Surrogate-model predictions

[ML-estimated r2SCAN+rVV10] tetragonal ZnSnP₂(100)/tetragonal Sr₂TiO₄(001): work of separation = 0.32 J/m^2
[ML-estimated r2SCAN+rVV10] hexagonal Cr₂AlC(0001)/cubic C(110) (remark: this method failed a lab check: work of separation): work of separation = 6.01 J/m^2
[ML-estimated r2SCAN+rVV10] α-B₆O(101̄1)/anti-PbCl2-type Cs₂S(001): work of separation = 1.11 J/m^2
[ML-estimated r2SCAN+rVV10] Imm2 Cu2SnTe3(121) on Fm-3m Ir(111): work of separation = 2.45 J/m^2
[ML-estimated r2SCAN+rVV10] cubic LaH₂(111)/hexagonal Be(0001): work of separation = 2.05 J/m^2
[ML-estimated r2SCAN+rVV10] tetragonal NbTe₄(110)/cubic SrTiO₃(110) (remark: this method failed a lab check: work of separation): work of separation = 0.34 J/m^2
[ML-estimated r2SCAN+rVV10] P6/mmm CoSn(10-10) on P63/mmc Cd(10-10): work of separation = 1.94 J/m^2
[ML-estimated r2SCAN+rVV10] orthorhombic IrSi(011)/cubic PbS(111) (remark: this method failed a lab check: work of separation): work of separation = 0.76 J/m^2
[ML-estimated r2SCAN+rVV10] Pm-3m MgAg(111) on Fd-3m ZrMo2(111): work of separation = 3.05 J/m^2
[ML-estimated r2SCAN+rVV10] Al₃Sc(111) coating on ZrSi(210) (remark: this method has passed no lab check, and failed one on pairs that react): work of separation = 2.51 J/m^2
[ML-estimated r2SCAN+rVV10] trigonal ZrSe₂(0001)/cubic BaS(100): work of separation = 0.4 J/m^2
[ML-estimated r2SCAN+rVV10] orthorhombic PtGe(001)/Td-WTe₂(001): work of separation = 0.51 J/m^2